| compound | theory | remark | conduction band step from β-Al₀.₇₅Ga₁.₂₅O₃ to β-Al₁.₅Ga₀.₅O₃ [eV] |
|---|---|---|---|
| β-Al₀.₇₅Ga₁.₂₅O₃/β-Al₁.₅Ga₀.₅O₃ interface on β-Ga₂O₃(2̄01) | an ML model of a dielectric-dependent hybrid+SOC | this method failed a lab check | 0.63 |